formula; symmetry; system; method; formation energy E_f [eV]
Lu3Ga; P31m; neutral Lu vacancy defect (Vac_Lu), Lu-rich growth conditions; ML-r²SCAN; 1.5